Estimates, from a fitted model

# ML-estimated band gap [eV]; ML-estimated formation enthalpy [eV/at.]; ML-estimated bulk modulus [GPa]; ML-estimated thermal conductivity [W/(m K)]; ML-estimated optical dielectric constant
Cs₀.₅K₁.₅Cr₃S₁₀ 1.42 -0.83 26.0 1.9 6.0
KNa₄NbO₅ 4.02 -2.23 53 1.7 2.84
PdSeO 1.08 -0.46 56 8 11.1
La₄YbAgGeS₁₀ 2.17 -1.91 64 0.9 6.1
W0.95Te0.05Se2 1.56 -0.61 50 23 12.5
CaGeN₂ 3.71 -0.84 126 13 4.92
Ca3Nb1.8P4.2N8O6 3.18 -1.86 98 3.3 4.23
Bi₂Te₂S₀.₉₇Se₀.₀₃ 0.29 -0.22 38.7 0.8 23.8
Ga₂Mg₀.₀₅Fe₀.₉₅S₄ 1.84 -0.87 45.7 3.6 6.2
SnP2Br2N2Cl4 3.26 -0.64 14.1 0.9 3.98
Y3WO6F3 4.01 -3.59 135 2.2 3.62
Mo₂SeS₁.₂O₁.₈ 1.58 -1.33 75 14 10.4
B₀.₀₉In₀.₉₁As 0.43 -0.22 65 5.9 12.4
Rb₃CeP₂Se₈ (No. 14) 2.00 -1.12 19.3 0.69 4.48
Fe₂.₉₁Ga₀.₀₉O₄ 1.42 -1.68 184 6.5 6.5
W0.85S0.15O3 3.01 -2.03 68 4.5 4.72
HfSe1.83Te0.17 0.81 -1.43 37.2 3.1 9.5
ZnY₂O₄ (No. 227) 4.80 -3.32 142 6.0 3.60
PtSeS 0.85 -0.38 49.6 15 16.2
Cu₂.₄Ag₀.₆O 1.34 -0.38 112 5.9 8.7
Cu0.3Ag0.7In5S8 1.52 -0.68 66 2.5 6.5
Mg₄S₀.₄Te₂.₆Se 3.26 -1.22 44.8 2.7 4.74
Br₅CLa₃ 1.01 -1.93 32.3 1.0 6.0
Cd3As1.6P0.4 0.12 -0.15 58 1.5 15.5
AsPbS₃ 1.86 -0.30 30.7 0.78 8.4
CuGaSeO 1.59 -1.03 72 2.4 6.8
LiSm₂GaSO₄ 3.99 -2.92 112 2.8 4.48
Sb₂Te₄Ge₀.₆₉Sn₀.₃₁ 0.38 -0.18 34.1 0.65 46.2
Na₂TiO₃ 4.18 -2.68 65 2.9 3.14
Pr₂Te₃.₆Sb₀.₄O₁₁ 3.56 -2.02 57 1.2 4.16
Rb₃Nb₂AsSe₉.₉Te₁.₁ 1.33 -0.80 19.8 0.53 6.7
Na2ZnSn3Se8 2.01 -0.68 22.6 0.8 5.8